Properties predicted by machine learning for known or invented materials (not first-principles results).

compound, symmetry, system, method, remark, result
ZnGa2, Fddd, -, ML-r²SCAN, without LO-TO splitting, highest Γ-point phonon frequency 204 1/cm
As57Ge5S15Se23 glass, -, -, ML-r2SCAN+D3, a learned potential made the glass, estimated bandgap without tail states 1.6 eV
tetragonal SrCrNiAs2, I-4m2, -, ML-r²SCAN, -, rigidity modulus 28 GPa
crystalline Mo3HfN4 on amorphous Al2O3 with 2 O/nm² between them, -, -, ML-r²SCAN, a learned potential made the glass, unrelaxed work of separation 2.9 J/m^2
Ca6WO8, Fm-3m, (111) surface, ML-r2SCAN+U+rVV10, -, surface formation energy 1.3 J/m^2
cryolite-type Na3ScCl6, -, -, ML-r2SCAN+U and HSE06, -, ε_s 9
Fm-3m HfO2(110) covered by Fm-3m Co2FeAl(100), -, -, ML-r2SCAN+rVV10 with HSE06 band edges, this method failed a lab check, Schottky barrier to the conduction band 1.9 eV
Ir3Pt on amorphous Al2O3, -, -, ML-r²SCAN, a learned potential made the glass, unrelaxed work of separation 1.3 J/m^2